{"compound": "tetragonal Sr₂FeZrO₆", "space_group": "P4/mmm, tetragonal", "method": "ML-r2SCAN+U", "plasma frequency [eV]": 2.25}
{"compound": "Zr2BiPt5Se5", "space_group": "P4/m", "system": "(120) surface", "method": "an ML model of the study of adsorption in HSE06+D4 (starting from r2SCAN's structures)", "adsorption energy of H by HSE06+D4 [eV]": -0.42}
{"compound": "(021) orthorhombic AlZn₈Cu₇PdPt₅ surface", "space_group": "Cmmm, orthorhombic", "method": "ML-r²SCAN", "work function [eV]": 4.60}
{"compound": "tetragonal YTaO₄", "space_group": "I4₁/a, tetragonal", "method": "ML-r²SCAN", "shear modulus [GPa]": 55}
{"compound": "cubic Sc₂Ge₂O₇", "space_group": "Fd3̄m, cubic", "system": "neutral Ge monovacancy (V_Ge), Ge-rich chemical potentials", "method": "ML-r²SCAN", "formation energy [eV]": 10.62}
{"compound": "PbTiO3/Ba0.5Ca0.5SnO3 on GdScO3(001)", "method": "an ML model of a dielectric-dependent hybrid with spin–orbit coupling", "remark": "this method failed a lab check", "hole barrier from the first layer into the second [eV]": 1.87}
{"compound": "orthorhombic Tb₂Ta₃Si₃Pd₂Au", "space_group": "Pmmm, orthorhombic", "method": "ML-r2SCAN+rVV10", "bulk modulus [GPa]": 159}
{"compound": "Zr3Ti3W2N12", "space_group": "Cm", "system": "temperature: 300", "method": "ML-r²SCAN", "mean lattice thermal conductivity with one isotope of each element at 300 K by the Boltzmann equation in r2SCAN [W/(m K)]": 4.9}